{"formula": "film of hexagonal BeO(10-10) on bcc W(110)", "xc": "ML-r2SCAN+rVV10", "remark": "this method failed a lab check", "ideal work of separation (W_sep) [J/m²]": 1.55}
{"formula": "PtIr₂", "sg": "P-3m1", "case": "neutral platinum-site vacancy, Pt-rich", "xc": "ML-r2SCAN", "formation energy [eV]": 1.34}
{"formula": "AgMg(110) on HfC(001) (rock salt structure)", "xc": "ML-r2SCAN+rVV10", "remark": "this method failed a lab check", "separation work [J/m²]": 1.70}
{"formula": "Pd₅Se₂", "sg": "C2/c", "xc": "ML-r2SCAN", "shear modulus [GPa]": 22.9}
{"formula": "NbMgLaBaO₆", "sg": "F-43m", "xc": "ML-r2SCANh", "E_form [eV per atom]": -3.31}
{"formula": "tetragonal TlInSe₂(100) on a trigonal SiO₂(01-11) substrate", "xc": "ML-r2SCAN+rVV10 with HSE06 band edges", "hole barrier from TlInSe₂ into SiO₂ [eV]": 3.60}
{"formula": "In₂HoTbO₆", "sg": "P4₂/nmc", "case": "(110) slab, from the bulk band edges", "xc": "ML-HSE06", "remark": "4f levels left out", "E_vac − E_VBM [eV]": 6.47}
{"formula": "amorphous Si43Y34Al23 oxide", "xc": "ML-r2SCAN with HSE06's shift", "remark": "a learned potential made the glass; this method failed a lab check", "predicted Tauc bandgap Eg [eV]": 6.35}
{"formula": "Si₀.₆₈Y₀.₂₃Al₀.₀₉O₁.₈₄ glass", "xc": "ML-r2SCAN with HSE06's shift", "remark": "a learned potential made the glass; this method failed a lab check", "predicted Tauc bandgap Eg [eV]": 6.59}
{"formula": "Ta", "sg": "Ia-3", "case": "(111) slab", "xc": "ML-r2SCAN+rVV10", "E_vac − EF [eV]": 3.94}
{"formula": "Cs2KLaAs2", "sg": "Ibam", "xc": "ML-r2SCAN+rVV10", "conduction-band effective mass [m0]": 0.43}
{"formula": "Pt3Zn4", "sg": "R-3m", "case": "(0001) surface", "xc": "ML-RPBE", "H adsorption energy (RPBE) [eV]": -0.14}